Values estimated by a neural network (not first-principles results)

formula	functional	valence offset (film less substrate) [eV]
trigonal CaMg₂N₂(101̄1) grown on tetragonal SnO₂(100)	ML-r2SCAN+rVV10 with HSE06 band edges	2.98
F-43m CdSe(110) on I-42d AgGaTe2(101)	ML-r2SCAN+rVV10 with HSE06 band edges	-0.76
cubic CdS(110) grown on trigonal HfS₂(0001)	ML-r2SCAN+rVV10 with HSE06 band edges	0.35
C2/c Ta2O5(100) on Pa-3 MgSe2(110)	ML-r2SCAN+rVV10 with HSE06 band edges	-3.06